Crystal & Space group & Functional & sub-bandgap reflectance \\
\hline
tetragonal TbOBr & #129 & ML-r²SCAN and r²SCAN+rVV10 & 0.11 \\
monoclinic MgMnZr₂O₆ & #15 & ML-r²SCAN+U and HSE06 & 0.11 \\
tetragonal Y₂VCuB₂S₉ & #139 & ML-r2SCAN meta-GGA & 0.25 \\
monoclinic SnSbInS₄ & #4 & ML-HSE06 hybrid DFT & 0.24 \\
rhombohedral PuCrF₆ & #148 & ML-r²SCAN+U and HSE06 & 0.048 \\
monoclinic LiReTeO₆ & #15 & ML-PBEsol+U & 0.14 \\
rhombohedral Rb₂Pd₃PtO₆ & #166 & ML-r2SCAN meta-GGA & 0.15 \\
cubic NaBi₅O₈ & #216 & ML-r²SCAN and r²SCAN+rVV10 & 0.15 \\